Rough figures, taken from calculations and perturbed at random.

For a LaPt₅ contact to Ga₂AsSb(001) (remark: this method failed its lab check), the p-SBH expected from approximate r2SCAN with HSE06 band edges is 0.19 eV.
The approximate HSE value of the binding energy E_b (C_N (q = -1) + O_N (q = 0) -> (C_N–O_N) (q = -1), positive if bound) for a C–O defect pair (C_N–O_N) in β-Si₃N₄ (remark: C_N–O_N(-1) has rearranged away from the named sites; the host may rearrange around C_N–O_N(-1); the host may rearrange around O_N(0)) is about 0.65 eV.
Note that the approximate PBE0 metastable (0/1−) thermodynamic transition level above the valence band edge for an Al vacancy (V_Al) in rhombohedral perovskite LaAlO₃ is about 1.87 eV.
The approximate HSE data give the maximum E_saddle among steps that move the dopant for Ga migration by the vacancy mechanism in In2O3 (Ia-3, bixbyite, on In's site, paired with a vacancy of In, charge -3) as about 1.2 eV.
Evaluating the conduction-band offset (WSe₂ minus RuSb₂) for hexagonal WSe₂(0001) on orthorhombic RuSb₂(010) with approximate r2SCAN+rVV10 with HSE06 band edges gives 1.40 eV.
Using approximate r²SCAN, we find that the upper bound to the energy barrier for 2D migration in the (0 1 0) plane for C interstitial migration in ordered ferroelectric HfZrO₄ (Pc, net charge +4) is 1.9 eV.
For reference, the approximate HSE E_mig within the (0 0 1) plane for La interstitial migration in wurtzite GaN (P6₃mc, triply positive) (remark: In r2SCAN a form with the displaced host atom further from the guest, or the host further rearranged, lies up to 0.8 eV below the lowest compact form) is about 0.77 eV.
The interfacial segregation energy relative to bulk Si₀.₅Ge₀.₅ obtained with approximate HSE for S in place of Ge or Si at the interface of Si0.5Ge0.5 on Ge(001) (1.55×10¹⁴ per cm²) (remark: the alloy is an ordered stand-in) is 0.0 eV.
The short answer is that the approximate r²SCAN impurity energy in bulk germanium relative to bulk silicon for H as an interstitial at the interface of Ge on Si(110) (1.59×10¹⁴ per cm²) is about 0.1 eV.
Turning to B for Si in plane 3 (site 1, with 4 Si as neighbours) at a contact of amorphous Ti0.50Si0.50 on Si, sample 17, the approximate r2SCAN (Ansatz, unrelaxed) electron Schottky barrier shift Δφ_Bn amounts to 0.55 eV.
Q: What is the approximate r2SCAN+rVV10 with HSE06 band edges valence-band offset (Bi₂In₄S₉ minus In₆S₇) for monoclinic Bi₂In₄S₉(101) on monoclinic In₆S₇(101)? A: -1.39 eV.
Note on a C–W defect pair (C_O–W_Hf) in monoclinic HfO₂ (P2₁/c) (remark: C_O–W_Hf(+5) has rearranged away from the named sites; C_O–W_Hf can rearrange into a lower defect): binding energy E_b (C_O (q = +3) + W_Hf (q = +2) -> (C_O–W_Hf) (q = +5), positive if bound) with approximate r²SCAN is -0.29 eV.
Approximate r²SCAN (1+/0) thermodynamic transition level above the valence band edge for B on Mg's site next to Sc on Mg's site in MgO (Fm-3m): about 5.3 eV.
Property: E(Ga site, 2nd In₀.₅Ga₀.₅P atomic layer) − E(main interface site); system: Sn in place of Al, Ga or In at the interface of In0.5Al0.5P on In0.5Ga0.5P(001) (1.55×10¹⁴ per cm²); approximate r²SCAN value: about 0.01 eV.
For a S–S defect pair (S_O–S_O) in β-Ga₂O₃, we find the approximate PBE0 (2+/0) thermodynamic transition level above the valence band edge to be about 3.05 eV.
The mean segregation energy ΔE_seg per point defect that approximate LDA (VASP, on a learned potential's structure) assigns to a Σ13(510) grain boundary in Mo with S at interstitial sites 1 and 2 is -1.86 eV.
In this work, the binding energy E_b (N_O (q = -1) + V_O (q = 0) -> (N_O–V_O) (q = -1), positive if bound) for a N–vacancy defect pair (N_O–V_O) in HfZrO₄ (Pc, modeled as an ordered alloy) (remark: a level of N_O–v_O may be missing) at the approximate HSE level is about 0.5 eV.
